Q: What does ML-DFT-HSE06 give for PdNbF₆ (P-1, no. 2)?
A: The reflectance R (hν < E_g) is 0.0535.

Q: What does ML-DFT-HSE06 give for Ra₃(PO₄)₂ (P2₁/c, no. 14)?
A: The reflectance R (hν < E_g) is 0.0647.

Task: estimate the ML-DFT-r2SCAN result for CuGaTeSe (Cc).
Answer: reflectance R (hν < E_g) 0.282

Q: What does ML-DFT-HSE06 give for HoCrO4 (I4122)?
A: The reflectance R (hν < E_g) is 0.117.

Task: estimate the ML-DFT-HSE06 result for silver oxide (Ag₂O) (Fm-3m, no. 225).
Answer: reflectance R (hν < E_g) 0.171

Task: estimate the ML-DFT-r2SCAN result for Ag₂ZnSiSe₂S₂ (Fmm2, no. 42).
Answer: reflectance R (hν < E_g) 0.190

Q: What does ML-DFT-HSE06 give for Ca₆ZrO₈ (Fm-3m, no. 225)?
A: The reflectance R (hν < E_g) is 0.082.

Task: estimate the ML-DFT-r2SCAN result for LiInGeS₄ (Pnma, no. 62).
Answer: reflectance R (hν < E_g) 0.163